ML estimates for materials that may not exist (not simulated directly):

With ML-DFT-r2SCAN, we obtain for SrZr2N3 (No. 12) a shear modulus G of 133 GPa.
Calculations on In2GaAlSiTe4 (No. 1) with ML-r²SCAN+rVV10 yield an isotropic average of the lattice thermal conductivity tensor at 300 K without isotopic disorder (phonon Boltzmann equation, r2SCAN meta-GGA) of 4.5 W m-1 K-1.
Calculations on Sr7In10 (No. 166) with ML-DFT-r2SCAN yield a heat of formation of -0.55 eV per atom.
Calculations on Rb7Sr3Ca7SnH42Ir7 (No. 15) (temperature: 300) with ML-DFT-r2SCAN yield an isotropic average of the lattice thermal conductivity tensor at 300 K without isotopic disorder (phonon Boltzmann equation, r2SCAN meta-GGA) of 1.33 W m-1 K-1.
With ML-r²SCAN+rVV10, we obtain for Pa-3 PdSb2(100)/I4_1/amd ThCl4(101) (remark: this method failed a lab check) a work of separation per unit area of 0.27 J m-2.
With an ML model of a dielectric-dependent hybrid with spin–orbit coupling, we obtain for PbZr0.5Ti0.5O3/BiInO3 on SrHf0.75Sn0.25O3(001) (remark: this method failed a lab check) a ΔEc (BiInO3 relative to PbZr0.5Ti0.5O3) of 0.25 eV.
Calculations on I-doped Rh at 500 K with ML-DFT-r2SCAN yield a Gibbs energy of GB segregation of -1.34 eV.
With ML-r²SCAN with HSE06's shift, we obtain for magnesium-antimony-selenium glass (31 at.% Mg, 21 at.% Sb and 48 at.% Se) (remark: a learned potential made the glass; this method failed a lab check) a predicted optical band gap (Tauc) of 1.68 eV.
Calculations on the (10-1) CoRhSb6 surface (No. 12) with ML-r²SCAN+rVV10 yield a workfunction of 4.69 eV.
Calculations on amorphous In55Sn24Ge13W8 oxide with ML-r²SCAN+rVV10 (remark: a learned potential made the glass) yield an elastic modulus of 102 GPa.
Calculations on Cd(0001) on top of K-ended cubic perovskite-structured KMgF3(001) with ML-r²SCAN+rVV10 (remark: this method failed a lab check) yield an interface separation energy of 0.27 J m-2.
Calculations on Ca3Au4In (No. 166) with ML-DFT-r2SCAN yield a predicted band gap of 0.00 eV.
With ML-r²SCAN+D3, we obtain for amorphous As13Ge13Si8Se66 (remark: a learned potential made the glass) a predicted electronic gap not counting tail states of 1.86 eV.
With ML-DFT-r2SCAN, we obtain for Al24.9Si7.8Ba8.2O55.7N3.6 glass (remark: a learned potential made the glass) an ε(0) of 8.9.
Calculations on BaMnInF7 (No. 15) with ML-r²SCAN+U and HSE06 yield a high-frequency dielectric constant of 2.32.
Calculations on Pt5Zn4Ga (No. 47) with ML-DFT-r2SCAN yield a bulk resistivity at room temperature of 5.3 uOhm cm.
With ML-r²SCAN with HSE06 band edges, we obtain for Gd on Mg's site in Mg2PN3 (Cmc21) (remark: further charges may be stable; 4f levels left out) a donor level (+1/0) above Ev of 4.30 eV.
With ML-r²SCAN with HSE06's shift, we obtain for amorphous Sb8Se80Te12 (remark: a learned potential made the glass; this method failed a lab check) a predicted optical band gap (Tauc) of 1.07 eV.
Calculations on Na4CuTeO6 (No. 141) with ML-DFT-r2SCAN (remark: without LO-TO splitting) yield a maximum zone-center phonon frequency (no LO-TO splitting) of 675 cm⁻¹.
Calculations on La17.8Te11Al9.1O62.2 glass with ML-DFT-r2SCAN (remark: a learned potential made the glass) yield a formation energy of -2.81 eV per atom.
With an ML model of an optimally tuned hybrid with spin-orbit coupling, we obtain for FrZnBP2O8 (Cmc21) a predicted band gap of 8.82 eV.
Calculations on gallium-germanium-silicon-selenium glass (3 at.% Ga, 7 at.% Ge, 7 at.% Si and 83 at.% Se) with ML-r²SCAN+D3 (remark: a learned potential made the glass) yield a predicted electronic gap not counting tail states of 1.69 eV.
Calculations on the Ba0.5Ca0.5Zr0.75Sn0.25O3/SrZr0.25Sn0.75O3 heterojunction, pseudomorphic on PbZr0.75Sn0.25O3(001) with an ML model of a dielectric-dependent hybrid with spin–orbit coupling (remark: this method failed a lab check) yield a ΔEv (Ba0.5Ca0.5Zr0.75Sn0.25O3 relative to SrZr0.25Sn0.75O3) of 0.04 eV.
With ML-DFT-r2SCAN, we obtain for glassy iron-platinum-boron (76 at.% Fe, 5 at.% Pt and 19 at.% B) (remark: a learned potential made the glass; the modulus is about 15% above a fully relaxed glass's) an elastic modulus of 165 GPa.
With ML-DFT-r2SCAN, we obtain for ScZnSn (No. 63) a bulk resistivity at room temperature of 24.0 uOhm cm.
Calculations on the (010) Zr7ScIn2P4N2 surface (No. 44) with an ML model of the study of adsorption in HSE06 (starting from r²SCAN's structures) yield a H adsorption energy (HSE06) of -0.47 eV.
With ML-DFT-r2SCAN, we obtain for a neutral Cu monovacancy in RbCu7S4 (No. 1) (Cu-rich) a formation enthalpy of -0.24 eV.
With ML-DFT-r2SCAN, we obtain for La-doped W at 700 K a Gibbs energy of GB segregation of -2.70 eV.
With ML-HSE06 with spin–orbit coupling, we obtain for the In0.1875Al0.125Ga0.6875As/In0.625Ga0.375P heterojunction, pseudomorphic on GaAs(001) (remark: this method failed a lab check) a ΔEc (In0.625Ga0.375P relative to In0.1875Al0.125Ga0.6875As) of 0.09 eV.
Calculations on Ni2In3 deposited on 4H-SiC(0001) with ML-r²SCAN with HSE06 band edges (remark: this method failed a lab check) yield a Schottky barrier height for electrons of 1.27 eV.
Calculations on ZrTiNi2Bi2 (No. 216) with ML-r²SCAN+rVV10 yield an isotropic average of the lattice thermal conductivity tensor at 300 K without isotopic disorder (phonon Boltzmann equation, r2SCAN meta-GGA) of 9.6 W m-1 K-1.
With ML-DFT-r2SCAN, we obtain for Zr2GeSiTe2 (No. 115) a bulk resistivity at room temperature of 18.7 uOhm cm.